- amorphous 80.2SiO₂-11.4P₂O₅-8.4Al₂O₃ (mol%): ML-r2SCAN+rVV10 (remark: a learned potential made the glass) modulus of elasticity 65 GPa
- melt-quenched amorphous C–H (79 at.% C and 21 at.% H, 1.945 g/cm3): ML-r2SCAN+rVV10 (remark: a learned potential made the glass) modulus of elasticity 176 GPa
- a-B8Co62Si17Zr13: ML-r2SCAN meta-GGA (remark: a learned potential made the glass; the modulus is about 15% above a fully relaxed glass's) modulus of elasticity 163 GPa
- melt-quenched amorphous Ge41P7Si25Te27: ML-r2SCAN+rVV10 (remark: a learned potential made the glass) modulus of elasticity 50.5 GPa
- melt-quenched amorphous Ge19Sb22Te59: ML-r2SCAN+rVV10 (remark: a learned potential made the glass) modulus of elasticity 22.2 GPa
- a-Co21Nb42Ni11P26: ML-r2SCAN meta-GGA (remark: a learned potential made the glass; the modulus is about 15% above a fully relaxed glass's) modulus of elasticity 177 GPa
- melt-quenched amorphous Zn0.81Ge0.19O1.19: ML-r2SCAN+rVV10 (remark: a learned potential made the glass) modulus of elasticity 85 GPa
- melt-quenched amorphous Sb20Se41Te39: ML-r2SCAN+rVV10 (remark: a learned potential made the glass) modulus of elasticity 19.0 GPa
- melt-quenched amorphous B–C–H (25 at.% B, 27 at.% C and 48 at.% H, 2.139 g/cm3): ML-r2SCAN+rVV10 (remark: a learned potential made the glass) modulus of elasticity 247 GPa
- melt-quenched amorphous B66Ti34 (2.259 g/cm3): ML-r2SCAN+rVV10 (remark: a learned potential made the glass) modulus of elasticity 288 GPa
- melt-quenched amorphous B0.36Si0.27N0.24C0.13 (2.450 g/cm3): ML-r2SCAN+rVV10 (remark: a learned potential made the glass) modulus of elasticity 202 GPa
- a-Fe71P21Sc8: ML-r2SCAN meta-GGA (remark: a learned potential made the glass; the modulus is about 15% above a fully relaxed glass's) modulus of elasticity 137 GPa